A fitted model's guesses for possibly hypothetical materials (not calculations)

At the ML-r2SCAN with hybrid band edges level, the InP/a-Y0.5Ta0.5O1.45N0.36 interface (remark: a learned potential made the glass; this method failed a lab check) shows an electron barrier of 1.9 eV.
According to ML-r2SCAN with hybrid band edges, the GaN/a-Si0.7P0.3O2.15 interface (remark: a learned potential made the glass; this method failed a lab check) has an electron barrier of 4.2 eV.
According to ML-r2SCAN with hybrid band edges, amorphous Ga0.7Si0.3O1.41N0.16 on GaN (remark: a learned potential made the glass; this method failed a lab check) has an electron barrier of 1.2 eV.
At the ML-r2SCAN with hybrid band edges level, amorphous Ti0.9Be0.1O1.9 on 3C-SiC (remark: a learned potential made the glass; this method failed a lab check) shows an electron barrier of 0.8 eV.
At the ML-r2SCAN with hybrid band edges level, the Ge7Sn/a-Hf2Sc2O7 interface (remark: a learned potential made the glass; this method failed a lab check) shows an electron barrier of 3.1 eV.
At the ML-r2SCAN with hybrid band edges level, the 4H-SiC/a-Ta0.6B0.4Te2.1 interface (remark: a learned potential made the glass; this method failed a lab check) shows an electron barrier of 0.5 eV.
According to ML-r2SCAN with hybrid band edges, the ML MoSe2/a-Al0.7Y0.3O1.5 interface (remark: a learned potential made the glass; this method failed a lab check) has an electron barrier of 2.2 eV.
According to ML-r2SCAN with hybrid band edges, the GaAs/a-Hf0.9B0.1O1.95 interface (remark: a learned potential made the glass; this method failed a lab check) has an electron barrier of 2.2 eV.
According to ML-r2SCAN with hybrid band edges, the SiGe/a-Hf0.7Al0.3O1.59P0.18 interface (remark: a learned potential made the glass; this method failed a lab check) has an electron barrier of 2.1 eV.
According to ML-r2SCAN with hybrid band edges, amorphous La2O3 on SiGe3 (remark: a learned potential made the glass; this method failed a lab check) has an electron barrier of 2.4 eV.
At the ML-r2SCAN with hybrid band edges, after melting in r2SCAN level, amorphous Zn0.9Al0.1O1.05 on Si (remark: this method failed a lab check) shows an electron barrier of -0.7 eV.
At the ML-r2SCAN with hybrid band edges level, the 4H-SiC/a-Tm0.7Ga0.3O1.5 interface (remark: a learned potential made the glass; this method failed a lab check; 4f levels left out) shows an electron barrier of -0.1 eV.
At the ML-r2SCAN with hybrid band edges, after melting in r2SCAN level, amorphous Y0.9La0.1O1.5 on 4H-SiC (remark: this method failed a lab check) shows an electron barrier of -0.1 eV.
According to ML-r2SCAN with hybrid band edges, the Ge/a-TbTaO4 interface (remark: a learned potential made the glass; this method failed a lab check; 4f levels left out) has an electron barrier of 2.3 eV.
According to ML-r2SCAN with hybrid band edges, the ML MoSe2/a-Be0.8Si0.2O1.2 interface (remark: a learned potential made the glass; this method failed a lab check) has an electron barrier of 3.0 eV.
According to ML-r2SCAN with hybrid band edges, the GaN/a-Tm0.9Ta0.1O1.6 interface (remark: a learned potential made the glass; this method failed a lab check; 4f levels left out) has an electron barrier of 1.6 eV.